Estimates from a network trained on simulations for known or invented materials (not simulated directly):

Compound, Method, Remark, Work of separation [J/m²]
Cu(001) on K-ended KMgF3(001) (cubic perovskite structure), ML-r2SCAN+rVV10, this method failed a lab check, 0.29
Pd-terminated PdCoO2(0001) covered by Tl(0001), ML-r2SCAN+rVV10, this method failed a lab check, 2.98
Y2O3(110) covered by Tl(0001), ML-r2SCAN+rVV10, this method failed a lab check, 0.67
corundum-structured Al2O3(11−20) covered by Pd(111), ML-r2SCAN+rVV10, this method failed a lab check, 1.30